A fitted model's guesses for real and hypothetical materials (not calculations):

[an ML model of a learned potential] amorphous Si72La28 oxide: mass density ρm = 3.43 g/cm3